{"formula": "Zr2TaGa", "sg": "Fm-3m", "xc": "ML-r2SCAN", "ε2^inter(1.25 eV)": 27.6}
{"formula": "Ti3Nb2Pt", "sg": "Cmmm", "xc": "ML-r2SCAN", "ε2^inter(1.25 eV)": 42.1}